# Properties predicted by machine learning for known or invented materials (not first-principles results)

CrAl<sub>2</sub>C<sub>2</sub> in C2, #5, Al/Cr site exchange, charge: 0 by ML-r2SCAN → energy to exchange two nearby atoms 1.31 eV
NaNdTi<sub>2</sub>O<sub>6</sub> in Pmc2<sub>1</sub>, #26, Na/Nd site exchange, charge: 0 by ML-r2SCAN → energy to exchange two nearby atoms 0.84 eV
Ba<sub>5</sub>Sn<sub>2</sub>Sb in I4/mcm, #140, Sn/Ba site exchange, charge: 0 by ML-r2SCAN → energy to exchange two nearby atoms 3.01 eV
Mn<sub>7</sub>Pd<sub>9</sub> in I4/mmm, #139, Mn/Pd site exchange, charge: 0 by ML-r2SCAN → energy to exchange two nearby atoms 0.28 eV
Sc<sub>2</sub>Au<sub>8</sub>Zn in Immm, #71, Sc/Zn site exchange, charge: 0 by ML-r2SCAN → energy to exchange two nearby atoms 0.26 eV
YScO<sub>3</sub> in P6<sub>3</sub>cm, #185, Sc/Y site exchange, charge: 0 by ML-r2SCAN → energy to exchange two nearby atoms 0.96 eV
Al<sub>2</sub>SiO<sub>5</sub> in P-1, #2, Al/Si site exchange, charge: 0 by ML-r2SCAN → energy to exchange two nearby atoms 1.59 eV
AlSiSb3 in Pnma, Al and Si on each other's sites, charge: 0 by ML-r2SCAN → energy to exchange two nearby atoms 0.55 eV